Learned estimates of DFT results for real and hypothetical materials.

crystal & space group & method & ΔH$_f$ [eV per atom] \\
\hline
Ga$_4$InFe$_5$ & P4/mmm, no. 123 & ML-r²SCAN & 0.03 \\
RuCo$_3$ & Pm$\bar{3}$m, no. 221 & ML-r²SCAN & 0.18 \\
Sn$_2$Fe$_4$Sc$_3$Si$_2$ & P3m1, no. 156 & ML-r²SCAN & -0.39 \\
Sc4Mg5Ag & P4/mmm & ML-r²SCAN & -0.05 \\